A machine-learned model estimated all of the following values to approximate the stated functional; they are not calculations or measurements. Some random noise has been added.

As for a complex of the W adatom and the Pd-on-Mo substitution at nearest-neighbour separation in monolayer MoSe2, the pair stabilization energy (energy saved by combining two neutral defects into a neutral complex) with ML-predicted HSE06 comes out at 3.1 eV.
Property: binding energy (separated minus paired, all defects neutral); system: the first-neighbour pair formed by substitutional Sb on the Te site and B on the Cd sublattice in CdTe; ML-predicted HSE06 value: 1.8 eV.
Note on the S-on-Ge substitution next to W at an interstitial site in germanium: neutral-pair binding energy with ML-predicted HSE06 is 1.2 eV.
In this work, the neutral-state binding energy for ZnTe (F-43m) with the C-on-Zn substitution sitting right next to the As-on-Te substitution at the ML-predicted HSE06 level is 1.9 eV.
At the ML-predicted r2SCAN level, the work of separation after relaxation for a film of Cu3Au(111) on CrB-type VB(101) with F impurities at 7.4e14 cm⁻² at the interface (remark: not checked against measurements) is 0.7 J/m2.
Turning to H on the O sublattice as a nearest neighbour of Cu substituting for N in Si2N2O, the ML-predicted HSE06 binding energy (drop in energy from two distant neutral defects to one neutral pair) amounts to 0.5 eV.
The ML-predicted r2SCAN value of the work of adhesion (energy per area to part the interface into relaxed surfaces, leaving the impurity where the energy is lower) for Au(111) on TiSi2(010) (C49 structure) with 0.67 ML of Ti trapped beneath the film (remark: not checked against measurements) is 2.81 J/m2.
Modelling Zn at an interstitial site and Se at a site normally held by O on neighbouring sites in GeO2 (P3121) with ML-predicted HSE06, one finds that the binding energy (drop in energy from two distant neutral defects to one neutral pair) is -0.4 eV.
For the first-neighbour pair formed by interstitial Nb and the Au-on-Ge substitution in germanium (remark: all defects neutral), the defect-defect binding energy at the ML-predicted HSE06 level of theory is 1.8 eV.
Within ML-predicted HSE06, the interstitial-to-cluster binding energy for the Pd interstitial bound to a cluster of two As substituted next to a vacancy in germanium (remark: all defects neutral) comes to about 2.8 eV.
